La4Ag2GaAl (space group R-3m) by ML-DFT (r2SCAN) → K0 52 GPa
Rh2HfSi (space group Fm-3m) by ML-DFT (r2SCAN) → K0 206 GPa
K6Rb2HfSnO8 (space group Pc) by ML-DFT (r2SCAN) → K0 36.9 GPa
Zr4CoGe3 (space group Pm) by ML-DFT (r2SCAN) → K0 132 GPa